Estimates, from a fitted model

For each compound: ML-estimated band-gap energy [eV]; ML-estimated heat of formation [eV/atom]
Nb2Ba4O9 | 4.50, -3.17
RbCu3P3S11 | 2.13, -0.48
BaYCuO3 | 3.23, -2.79
Cu2MnO4 | 1.18, -1.24
Cs3B5Zn6S9Br12 | 4.41, -1.08
Co0.92Ag1.08ZnSnSe4 | 1.22, -0.44
Cu3AsSe3Pd | 0.99, -0.22
AuBi25O39 | 2.64, -1.19
Ca3Ho2O16W5 | 0.83, -2.75
CuHfO3 | 2.68, -2.59
KNbSi1.4C0.6O7 | 4.07, -2.68
K2NbCuS3.97Se0.03 | 2.75, -1.16
Sn0.3Ca0.7S | 2.35, -1.81
MnP0.96As0.04S3 | 2.92, -0.69
NaBi5Te8 | 0.22, -0.28
K2Be(SeO3)2 | 5.24, -1.75
Na0.96K0.04CoF3 | 4.55, -2.60
Nd3In0.6Ga0.4Ge0.5S7 | 2.49, -1.78
Ca0.01Zn0.99B12H10O24 (space group P21/c) | 4.65, -2.10
K2Bi8S13 | 1.07, -0.50
Cu3NaSn2F6 (space group C2/c) | 2.66, -1.78
AlTl2InSe4 | 1.59, -0.69
Yb4S3O4 | 2.47, -2.91
Fe2GaP3O12 | 2.85, -2.26
Al2PbS4 | 2.81, -1.10
ZnCoSiAs3 | 0.64, -0.28
Sn2SbO1.86Se0.14I3 | 1.69, -0.87
GeSSe | 2.55, -0.40
CsGdSe2 | 3.07, -1.98
NaSmV2H4CO7 | 2.46, -2.01
BaLi2SnO0.24S3.76 (space group I-42m) | 3.07, -1.48
CsLiAs2O5 | 4.49, -1.81